| crystal | space group | theory | reflectivity at 633 nm [%] |
|---|---|---|---|
| orthorhombic Ga20 Hf1 V2 | Amm2 | ML-DFT-r2SCAN | 66.4 |
| Nb2RuSb2 | P4/mbm | ML-DFT-r2SCAN | 53.7 |